Estimates from a network trained on simulations for known or invented materials (not first-principles results).

Tl(0001) on CeO2(110) (fluorite structure) by ML-r²SCAN+rVV10 (remark: this method failed a lab check) → work of separation 0.87 J/m²
film of TiN(001) on TaSi2(0001) by ML-r²SCAN+rVV10 (remark: this method failed a lab check) → work of separation 2.44 J/m²
film of K(110) on Nb2O5(110) by ML-r²SCAN+rVV10 (remark: this method failed a lab check) → work of separation 1.17 J/m²
film of Ag(111) on NbSi2(0001) by ML-r²SCAN+rVV10 (remark: this method failed a lab check) → work of separation 2.28 J/m²
film of Ir(001) on MgTiO3(10−14) by ML-r²SCAN+rVV10 (remark: this method failed a lab check) → work of separation 1.41 J/m²
film of Ir(111) on CaO(001) by ML-r²SCAN+rVV10 (remark: this method failed a lab check) → work of separation 1.04 J/m²
film of CoAl(110) on bixbyite-type In2O3(110) by ML-r²SCAN+rVV10 (remark: this method failed a lab check) → work of separation 2.04 J/m²
film of Re(0001) on NaCl(001) by ML-r²SCAN+rVV10 (remark: this method failed a lab check) → work of separation 0.44 J/m²
film of Os(0001) on LaOBr(001) by ML-r²SCAN+rVV10 (remark: this method failed a lab check) → work of separation 0.48 J/m²
film of Ta(110) on NaF(110) by ML-r²SCAN+rVV10 (remark: this method failed a lab check) → work of separation 0.91 J/m²
RuAl(110) on Pt2Si(100) (ThH2 structure) by ML-r²SCAN+rVV10 (remark: this method failed a lab check) → work of separation 3.73 J/m²
Ga(010) on CaMoO4(112) (scheelite structure) by ML-r²SCAN+rVV10 (remark: this method failed a lab check) → work of separation 0.62 J/m²
film of Sr(111) on B2O3(01−11) by ML-r²SCAN+rVV10 (remark: this method failed a lab check) → work of separation 0.68 J/m²
film of Ni(001) on Ta2C(0001) by ML-r²SCAN+rVV10 (remark: this method failed a lab check) → work of separation 5.75 J/m²
film of Rh(001) on MoB(112) by ML-r²SCAN+rVV10 (remark: this method failed a lab check) → work of separation 5.09 J/m²
film of Zr(0001) on β-gallia-type Al2O3(100) by ML-r²SCAN+rVV10 (remark: this method failed a lab check) → work of separation 1.07 J/m²
Sn(100) on HfSi(111) (FeB structure) by ML-r²SCAN+rVV10 (remark: this method failed a lab check) → work of separation 1.70 J/m²
NiAl(110) on MoN(10−11) (δ-MoN structure) by ML-r²SCAN+rVV10 (remark: this method failed a lab check) → work of separation 3.02 J/m²
Ti(0001) on LiCl(110) (rock salt structure) by ML-r²SCAN+rVV10 (remark: this method failed a lab check) → work of separation 0.97 J/m²
film of Ca(001) on 4H-type SiC(10−10) by ML-r²SCAN+rVV10 (remark: this method failed a lab check) → work of separation 2.40 J/m²
Li(110) on CaTiO3(001) (orthorhombic perovskite structure) by ML-r²SCAN+rVV10 (remark: this method failed a lab check) → work of separation 1.57 J/m²
Pt(111) on KBr(110) (rock salt structure) by ML-r²SCAN+rVV10 (remark: this method failed a lab check) → work of separation 0.60 J/m²
film of Os(0001) on AlN(11−20) by ML-r²SCAN+rVV10 (remark: this method failed a lab check) → work of separation 2.43 J/m²
film of Sr(111) on Ta-terminated Ta2B(001) by ML-r²SCAN+rVV10 (remark: this method failed a lab check) → work of separation 1.93 J/m²